AcAlO3 (Pnma, No. 62) by ML-r2SCAN -> hole density-of-states effective mass 5.6 m0